| crystal | symmetry | system | method | defect formation energy [eV] |
|---|---|---|---|---|
| Ca2NiPt3Si4 | P-4m2 | neutral Ca vacancy, Ca-rich | ML-DFT (r2SCAN) | 3.68 |